Surrogate-model predictions

crystal & method & remark & work of separation (WoS) [J/m²] \\
\hline
Im-3m V(100) on P63/mmc YCuO2(11-20) & ML-predicted r2SCAN+rVV10 & this method failed a lab check: work of separation & 2.19 \\
Cu2SnTe3(121) covered by YCo5(0001) & ML-predicted r2SCAN+rVV10 & - & 2.03 \\